ML estimates for known or invented materials (not simulated directly):

ML-r2SCAN+rVV10 and r2SCAN predicts that CsAgS (P4/nmm) has an intensity of the strongest IR band of 305 km/mol.